Machine-learning estimates, not calculations

Crystal & Theory & Remark & Work of separation W_sep [J/m²] \\
\hline
Zr(0001)/RbBr(110) & ML-predicted r2SCAN+rVV10 & this method failed a lab check: work of separation & 0.63 \\
TiSb2(110)/CaSO4(001) & ML-predicted r2SCAN+rVV10 & this method failed a lab check: work of separation & 0.49 \\
Ru(0001)/Ga2AsP(001) [zincblende (100)] & ML-predicted r2SCAN+rVV10 & this method failed a lab check: work of separation & 2.7 \\
Ca(111)/Mo2GaC(0001) & ML-predicted r2SCAN+rVV10 & - & 2.48 \\